Rough figures, taken from calculations and perturbed at random

| Compound | Symmetry | Case | Theory | Remark | Result |
|---|---|---|---|---|---|
| θ-aluminum(III) oxide | C2/m | Si_Al-V_Al pair | approximate HSE06 hybrid DFT | the host may rearrange around Si_Al–v_Al(0) | binding energy (positive if they attract) (Si_Al(+1) + v_Al(-1) → Si_Al–v_Al(0)) 0.44 eV |
| monoclinic ZrO2 | P21/c | Ge on Zr's site next to Y on Zr's site | approximate HSE06 hybrid DFT | - | binding energy (positive if they attract) (Ge_Zr(-2) + Y_Zr(-1) → Ge_Zr–Y_Zr(-3)) -0.03 eV |
| C-type scandium sesquioxide | - | N_O-Zr_Sc pair | approximate HSE06 hybrid DFT | - | binding energy (positive if they attract) (between neutral defects) 3.36 eV |
| wurtzite zinc monoxide | - | F_O-Na_Zn pair | approximate HSE06 hybrid DFT | a level of Na_Zn may be missing | binding energy (positive if they attract) (between neutral defects) 3.18 eV |
| ordered Hf₀.₅Zr₀.₅O₂ | Pc | Sr_Hf-W_Hf pair, modeled as an ordered alloy | approximate HSE06 hybrid DFT | the host may rearrange around Sr_Hf–W_Hf(+2) | binding energy (positive if they attract) (Sr_Hf(0) + W_Hf(+2) → Sr_Hf–W_Hf(+2)) 0.41 eV |
| monoclinic hafnium(IV) oxide | - | Lu_Hf-Nb_Hf pair | approximate HSE06 hybrid DFT | - | binding energy (positive if they attract) (Lu_Hf(-1) + Nb_Hf(+1) → Lu_Hf–Nb_Hf(0)) 0.27 eV |
| zinc-blende gallium(III) antimonide | - | Hᵢ-Hᵢ pair | approximate HSE06 hybrid DFT | - | binding energy (positive if they attract) (Fermi level at the valence band's top) 0.63 eV |
| diamond cubic elemental silicon | Fd3̄m | As_Si-As_Si pair | approximate HSE06 hybrid DFT | - | binding energy (positive if they attract) (between neutral defects) 0.59 eV |
| B3 aluminium arsenide | - | Be_Al-Hᵢ pair | approximate HSE06 hybrid DFT | Be_Al–H_i(-2) is lower with its parts further apart | binding energy (positive if they attract) (Fermi level at the conduction band's bottom) -0.24 eV |
| bixbyite diindium trioxide | Ia3̄ | Zr_In-Oᵢ pair | approximate HSE06 hybrid DFT | - | binding energy (positive if they attract) (Zr_In(+1) + O_i(0) → Zr_In–O_i(+1)) 0.36 eV |
| monoclinic gallium sesquioxide | - | Al_Ga-Gaᵢ pair | approximate HSE06 hybrid DFT | - | binding energy (positive if they attract) (Al_Ga(0) + Ga_i(+1) → Al_Ga–Ga_i(+1)) -0.19 eV |
| h-BN | P63/mmc | Si on B's site next to a vacancy of N | approximate HSE06 hybrid DFT | - | binding energy (positive if they attract) (Si_B(+1) + v_N(0) → Si_B–v_N(+1)) 2.38 eV |
| zinc-blende gallium monoarsenide | - | Cu_Ga-V_As pair | approximate HSE06 hybrid DFT | v_As can rearrange into a lower defect | binding energy (positive if they attract) (between neutral defects) 1.65 eV |
| rock-salt magnesium monoxide | - | Ga_Mg-Li_Mg pair | approximate HSE06 hybrid DFT | - | binding energy (positive if they attract) (Ga_Mg(-1) + Li_Mg(-1) → Ga_Mg–Li_Mg(-2)) -0.98 eV |
| cubic yttrium sesquioxide | - | Ge_Y-V_O pair | approximate HSE06 hybrid DFT | - | binding energy (positive if they attract) (Ge_Y(+1) + v_O(0) → Ge_Y–v_O(+1)) 2.6 eV |
| alpha-gallium mononitride | - | Ca_Ga-Li_Ga pair | approximate HSE06 hybrid DFT | the host may rearrange around Ca_Ga–Li_Ga(0) | binding energy (positive if they attract) (between neutral defects) 1.76 eV |
| α-tin(II) oxide | - | K_Sn-V_Sn pair | approximate HSE06 hybrid DFT | - | binding energy (positive if they attract) (K_Sn(-1) + v_Sn(-2) → K_Sn–v_Sn(-3)) 0.06 eV |
| Cu₂O (red copper oxide) | Pn3̄m | Mg_Cu-Mg_Cu pair | approximate HSE06 hybrid DFT | the host may rearrange around Mg_Cu–Mg_Cu(0) | binding energy (positive if they attract) (between neutral defects) 1.59 eV |
| zircon-type hafnium(IV) silicate | - | Al_Si-V_O pair | approximate HSE06 hybrid DFT | - | binding energy (positive if they attract) (between neutral defects) 3.53 eV |
| rutile GeO2 | P42/mnm | Al on Ge's site next to Al on Ge's site | approximate HSE06 hybrid DFT | - | binding energy (positive if they attract) (Fermi level at mid-gap) -0.34 eV |
| InGaZnO₄ (indium gallium zinc oxide) | P2/m | W_In-Hᵢ pair, modeled as an ordered alloy | approximate HSE06 hybrid DFT | - | binding energy (positive if they attract) (W_In(+1) + H_i(+1) → W_In–H_i(+2)) -0.32 eV |
| zinc-blende SiGe | F-43m | vacancy of Ge next to a vacancy of Si, an ordered alloy | approximate HSE06 hybrid DFT | v_Ge–v_Si can rearrange into a lower defect; v_Ge(0) can rearrange into a lower defect | binding energy (positive if they attract) (v_Ge(0) + v_Si(+1) → v_Ge–v_Si(+1)) 2.3 eV |
| α-calcium difluoride | - | V_Ca-V_F pair | approximate HSE06 hybrid DFT | the host may rearrange around v_Ca–v_F(+1); the host may rearrange around v_Ca(0) | binding energy (positive if they attract) (v_Ca(0) + v_F(+1) → v_Ca–v_F(+1)) 0.13 eV |
| zinc-blende gallium monophosphide | F4̄3m | Mg_Ga-O_P pair | approximate HSE06 hybrid DFT | - | binding energy (positive if they attract) (Fermi level at the valence band's top) 1.52 eV |